Surrogate-model predictions

Xe(100) grown on AlInAs2(112) [zincblende (110)] was studied in ML-estimated r²SCAN+rVV10, where its interface separation energy equals 0.18 J/m2.

P42/mnm CoGa3(111) on F-43m CdSe(111)A was studied in ML-estimated r²SCAN+rVV10 (remark: this method failed a lab check: work of separation), where its interface separation energy equals 1.17 J/m2.

Mo5Si3(100) grown on SrTe(100) was studied in ML-estimated r²SCAN+rVV10 (remark: this method failed a lab check: work of separation), where its interface separation energy equals 1.38 J/m2.

I4/mcm Co2B(101) on I4/mmm VNi3(101) was studied in ML-estimated r²SCAN+rVV10, where its interface separation energy equals 5.75 J/m2.